Estimates, from a fitted model

# ML-estimated characteristic Debye temperature [K]; ML-estimated thermal conductivity [W/(m K)]
SrCu2GeSe2S2 269 0.83
CrPd2C2 343 11.4
VCuS2 325 1.65